Rough figures, taken from calculations and perturbed at random.

For the electron SBH shift for S for Ge in plane 1 (site 7, with 3 Ti, 2 Ge and 1 Si as neighbours) at a contact of amorphous Ti0.50(Si,Ge)0.50 on Si0.5Ge0.5, wide sample 3, the approximate r2SCAN (Ansatz, on VASP's structure) value is -0.07 eV.
According to approximate r2SCAN+rVV10 with HSE06 band edges, the Ec(top layer) - Ec(bottom layer) for WTe2 on SnS equals about -0.60 eV.
For the migration energy barrier Em parallel to the (1 0 0) plane of Br_i migration in monoclinic hafnium dioxide (charge state -1) (remark: The r2SCAN search in 240 sites also met a path whose top is at only about 1.2 eV), approximate HSE06 yields 1.47 eV.
Note on a defect pair of Ge-site P and Ge-site P (P_Ge–P_Ge) in α-quartz germanium oxide (P3_121, trigonal): binding energy (> 0 is attractive) for P_Ge⁺ + P_Ge⁺ → (P_Ge-P_Ge)²⁺ with approximate PBE0 is about -0.8 eV.
Q: What is the approximate r²SCAN three-dimensional migration energy for B_i migration in MgO (magnesia) (charge state +3)? A: 2.75 eV.
Using approximate r2SCAN+rVV10 with HSE06 band edges, we find that the Ec − EF at the interface for P4/mmm TiAl(101) on Pn-3m SiC2N4(111) (remark: this method failed a lab check: a barrier's change between two metals on one substrate) is 2.60 eV.
System: Cmc21 MoP2(010) on R-3m KYS2(0001) (remark: this method failed a lab check: a barrier's change between two metals on one substrate); functional: approximate r2SCAN+rVV10 with HSE06 band edges; EF − Ev at the interface: about 0.27 eV.
Note that the approximate HSE06 binding energy (> 0 is attractive) for neutral defects for La on Zr's site next to a vacancy of O in ZrSiO4 (I41/amd) is 3.51 eV.
